A fitted model's guesses for known or invented materials (not calculations):

Q: What does ML-DFT (r2SCAN) give for Ag3Sr on amorphous ZrO2 (remark: a learned potential made the glass)?
A: The unrelaxed work of separation is 1.8 J/m².

Task: estimate the ML-DFT (r2SCAN) result for largely disordered LaRe on an a-HfO2 substrate, with 2 interfacial O atoms per nm² (remark: a learned potential made the glass).
Answer: unrelaxed work of separation 3.6 J/m²

Task: estimate the ML-DFT (r2SCAN) result for AgIn on an a-HfO2 substrate (remark: a learned potential made the glass).
Answer: unrelaxed work of separation 0.5 J/m²

Q: What does ML-DFT (r2SCAN) give for Sn3Re on an a-Al2O3 substrate, with 4.5 interfacial O atoms per nm² (remark: a learned potential made the glass)?
A: The unrelaxed work of separation is 1.7 J/m².

Task: estimate the ML-DFT (r2SCAN) result for Mn3Pd on an a-SiO2 substrate (remark: a learned potential made the glass).
Answer: unrelaxed work of separation 0.6 J/m²

Q: What does ML-DFT (r2SCAN) give for Pt3Pb on an a-SiO2 substrate (remark: a learned potential made the glass)?
A: The unrelaxed work of separation is 0.2 J/m².

Q: What does ML-DFT (r2SCAN) give for BaNi on an a-HfO2 substrate (remark: a learned potential made the glass)?
A: The unrelaxed work of separation is 2.1 J/m².

Q: What does ML-DFT (r2SCAN) give for largely disordered TlZn on amorphous ZrO2 (remark: a learned potential made the glass)?
A: The unrelaxed work of separation is 0.5 J/m².

Task: estimate the ML-DFT (r2SCAN) result for largely disordered PtW on an a-HfO2 substrate (remark: a learned potential made the glass).
Answer: unrelaxed work of separation 3.0 J/m²

Q: What does ML-DFT (r2SCAN) give for crystalline Cr3Al on amorphous Al2O3 (remark: a learned potential made the glass)?
A: The unrelaxed work of separation is 2.3 J/m².

Task: estimate the ML-DFT (r2SCAN) result for Mn3Lu on an a-ZrO2 substrate (remark: a learned potential made the glass).
Answer: unrelaxed work of separation 3.7 J/m²

Q: What does ML-DFT (r2SCAN) give for Ta3V on an a-HfSiO4 substrate (remark: a learned potential made the glass)?
A: The unrelaxed work of separation is 2.4 J/m².

Q: What does ML-DFT (r2SCAN) give for largely disordered Ti3W on an a-Al2O3 substrate (remark: a learned potential made the glass)?
A: The unrelaxed work of separation is 4.2 J/m².

Q: What does ML-DFT (r2SCAN) give for largely disordered RhZr on an a-Al2O3 substrate (remark: a learned potential made the glass)?
A: The unrelaxed work of separation is 3.7 J/m².

Task: estimate the ML-DFT (r2SCAN) result for Lu3Tc on an a-Al2O3 substrate (remark: a learned potential made the glass).
Answer: unrelaxed work of separation 3.5 J/m²

Q: What does ML-DFT (r2SCAN) give for crystalline Ta3V on an a-ZrO2 substrate, with 7 interfacial O atoms per nm² (remark: a learned potential made the glass)?
A: The unrelaxed work of separation is 2.8 J/m².